# Machine-learning estimates for real and hypothetical materials (not calculations)

amorphous Ta32W28Na20Ir20 oxide by ML-r2SCAN+rVV10 (remark: a learned potential made the glass) → Young's modulus (Y) 56 GPa
a-Ge0.22Te0.53Se0.25 by ML-r2SCAN+rVV10 (remark: a learned potential made the glass) → Young's modulus (Y) 17.7 GPa
amorphous Sn50Cu50 oxide by ML-r2SCAN+rVV10 (remark: a learned potential made the glass) → Young's modulus (Y) 109 GPa
a-Zn0.53Hf0.26In0.21O1.36 by ML-r2SCAN+rVV10 (remark: a learned potential made the glass) → Young's modulus (Y) 108 GPa